ML estimates for materials that may not exist (not first-principles results).

Calculations on Nb<sub>9</sub>SbTe<sub>2</sub>S<sub>12</sub> [Pmm2] with ML-r2SCAN yield an average linear thermal expansion coefficient at 300 K of 9.6 ppm/°C.

With ML-r2SCAN, quasi-harmonic to first order, we obtain for Ba<sub>3</sub>CaSi<sub>4</sub>O<sub>11</sub> [Imma] a r2SCAN-calculated average linear thermal expansivity at T = 300 K of 9.2 ppm/°C.

Calculations on BaC<sub>18</sub>H [P-6] with ML-r2SCAN yield an average linear thermal expansion coefficient at 300 K of 7.8 ppm/°C.

With ML-r2SCAN+rVV10, we obtain for MnSi4P5 [P1] an average linear thermal expansion coefficient at 300 K of 5.8 ppm/°C.

Calculations on Ce<sub>3</sub>Ta<sub>6</sub>S<sub>5</sub> [P3m1] with ML-r2SCAN, quasi-harmonic to first order yield a r2SCAN-calculated average linear thermal expansivity at T = 300 K of 7.8 ppm/°C.

Calculations on Mg<sub>2</sub>ZnSi<sub>3</sub>P<sub>6</sub> [I-42d] with ML-r2SCAN, quasi-harmonic to first order yield a r2SCAN-calculated average linear thermal expansivity at T = 300 K of 4.5 ppm/°C.

With ML-r2SCAN+rVV10, quasi-harmonic to first order, we obtain for CdZnAsP [P2<sub>1</sub>2<sub>1</sub>2<sub>1</sub>] a r2SCAN-calculated average linear thermal expansivity at T = 300 K of 10.5 ppm/°C.

Calculations on Na<sub>7</sub>NbGe<sub>7</sub>Ir<sub>15</sub> [Pnma] with ML-r2SCAN, quasi-harmonic to first order yield a r2SCAN-calculated average linear thermal expansivity at T = 300 K of 10.4 ppm/°C.